Surrogate-model predictions

compound & theory & remark & work of separation [J/m²] \\
\hline
Ba$_{4}$As$_{2}$O(101) (I4/mmm)/B(10-11) (R-3m) junction & estimated r2SCAN+rVV10 & - & 1.69 \\
shcherbinaite-structured V$_{2}$O$_{5}$(001)/RuAl(110) interface & estimated r2SCAN+rVV10 & this method failed a lab check: a work of adhesion's change between two substrates & 1.37 \\
NiSb(0001) (P6$_{3}$/mmc)/K(111) (Im-3m) junction & estimated r2SCAN+rVV10 & - & 1.01 \\
ZrRu(110) (Pm-3m)/Ta(110) (Im-3m) junction & estimated r2SCAN+rVV10 & - & 5.28 \\
Ca(001) on Hf-ended SrHfO3(101) (orthorhombic perovskite structure) & estimated r2SCAN+rVV10 & this method failed a lab check: a work of adhesion's change between two substrates & 1.15 \\
Ni$_{2}$Si(001) (Pnma)/VTc(100) (Pm-3m) junction & estimated r2SCAN+rVV10 & - & 5 \\
P4/mbm Ta3B2(111) on Pnma MgB4(001) & estimated r2SCAN+rVV10 & this method failed a lab check: work of separation & 5.12 \\
Pnma BiF3(101) on P-3m1 SrMg2Sb2(0001) & estimated r2SCAN+rVV10 & - & 0.9 \\
ZrO$_{2}$(110) (polar orthorhombic hafnia type)/Pb(111) interface & estimated r2SCAN+rVV10 & this method failed a lab check: a work of adhesion's change between two substrates & 0.64 \\
P63/mmc Cd(10-11) on Pm-3m MgPd(110) & estimated r2SCAN+rVV10 & - & 1.89 \\
LaPb$_{3}$(110) (Pm-3m)/KTaO$_{3}$(110) (Pm-3m) junction & estimated r2SCAN+rVV10 & this method failed a lab check: work of separation & 1.42 \\
RuO$_{2}$(100) (P4$_{2}$/mnm)/CoSi(100) (P2$_{1}$3) junction & estimated r2SCAN+rVV10 & - & 2.49 \\